A fitted model's guesses for known or invented materials (not first-principles results).

According to ML-r²SCAN, V2CoNi9(1 0 0) surface (space group P4/mmm, #123) has a surface energy of 2.7 J/m2. According to ML-r²SCAN, CaRe9Ru50 (space group R-3, #148) has a bulk modulus of 324 GPa. At the ML-r2SCAN with HSE06's shift level, Ti15.6Nb13.1Si2.5O68.8 glass (remark: a learned potential made the glass; this method failed a lab check) shows an estimated Tauc gap of 4.1 eV. At the ML model of a learned potential level, Si26.8Al5.3Mg3.2O64.7 glass shows a density of 2.3 g/cm³. At the ML-HSE06 level, Sb_Ge in germanium disulfide (space group Fdd2, #43) (remark: further charges may be stable) shows a transition level above valence band (+1/0) of 1.8 eV. According to ML-r2SCAN+rVV10 with HSE06 band edges, Cu(001) on ZnTiO3(10−14) (ilmenite structure) has an electron barrier of 1.3 eV. According to ML-DD-RSH-CAM with spin-orbit coupling, Ba4Sr2Ca3I2Br4O6 (space group C2/m, #12) has an estimated band gap of 5.8 eV. At the ML-r²SCAN level, the W3Pt–a-Al2O3 interface (remark: a learned potential made the glass) shows a unrelaxed work of separation of 2.3 J/m².